Machine-learning estimates (not calculations):

La4Y3Mo12N18 (No. 51) by ML-r²SCAN → reflectance at 550 nm 43.3 %